HRb2Sb (Pnma)
functional: ML-r2SCAN+rVV10
electron effective mass: 0.34 mₑ

melt-quenched amorphous Al0.59Si0.38La0.03O1.69
functional: ML-r²SCAN
remark: a learned potential made the glass
static relative permittivity εr: 6.99